Neural-network predictions for real and hypothetical materials (not first-principles results):

When F<sub>6</sub>PaTl in R-3m is calculated with ML-DFT-r2SCAN (remark: without LO-TO splitting), the top zone-centre optical mode is 580 1/cm.